Machine-learning estimates, not calculations

With ML-estimated r2SCAN+rVV10, we obtain for trigonal Pr2O2Se(01-11) on top of tetragonal LaOCl(001) a work of separation of 0.55 J/m².